Estimates, from a fitted model

Columns: ML-estimated Debye characteristic temperature [K]; ML-estimated volume modulus [GPa]; ML-estimated highest optical mode frequency [cm-1]; ML-estimated formation enthalpy [eV/atom]
Bi1.94Sb0.06Rh3.5O2 = 210, 140, 470, -0.59
TiAs0.1395N0.7905 = 710, 240, 590, -1.7
CoCa2Se3 = 240, 47, 260, -1.5
Co2Si3Ag = 470, 160, 430, -0.27
ZrGaCo2 = 400, 160, 250, -0.55
AlHfNbVZr = 260, 120, 320, -0.25
La3Fe5O12 = 460, 140, 730, -2.6
tetragonal CsAlSn (P4/nmm) = 180, 21, 270, -0.27
Eu2ZnSi2 = 280, 57, 320, -0.62
Sr2Ru2O7 = 440, 140, 700, -2.0
Ta3SbS6 = 260, 73, 410, -1.0
AsPtTe = 250, 120, 220, -0.41
BaO0.15Se2.85 = 190, 32, 360, -1.2
TaIr2C2 = 310, 310, 760, -0.18
LaFe0.95Co0.05Si3 = 440, 110, 430, -0.59
BeSiNi (Pnma) = 580, 160, 560, -0.38
AsB2Pt2 = 260, 180, 880, -0.16
Pb0.1Sn0.8Se0.2Te0.9 = 180, 38, 120, -0.31
SrGe2As2O8 = 340, 49, 890, -2.0
NaCH4IO2 = 210, 14, 3200, -1.0
Na2V0.2Ti1.8Sb2O = 210, 48, 520, -1.2
Sr0.02Ba0.98Ag2SnSe4 = 160, 34, 240, -0.8
LuPdSi = 280, 130, 330, -1.0
KHoSnS4 = 210, 29, 360, -1.4